At the ML-DFT-HSE06 level, Li₂AgBi₄OsCl₄ [P2/m] shows a predicted band gap Eg of 0.49 eV. At the ML-DFT-HSE06 level, Ag₂MgF₄ [I4/mmm] shows a predicted band gap Eg of 3.36 eV.